Rough figures, taken from calculations and perturbed at random

| Compound | Case | Functional | E$_{bind}$ (positive = bound) for E$_{F}$ at the CBM [eV] |
|---|---|---|---|
| rock-salt magnesia | vacancy-Ti pair (VMg–TiMg) | approximate HSE06 | 0.04 |